Estimates, from a fitted model

# ML-estimated band gap energy [eV]; ML-estimated Debye θ [kelvin]
SiAg2HgSe4 is 1.55 168
Ta2SCl2O11 is 4.32 263
Na2NiSn2.7Si0.3Se8 is 1.39 167
Ga0.3Cu1.7SrO2 is 2.44 317
Ag2CdSiS0.49Se3.51 is 2.04 186
Ti0.15Ru0.85S1.92 is 0.81 445
Al0.195Zn0.714Se0.05S0.95 is 3.63 338
Sr2NdNbO6 is 3.88 418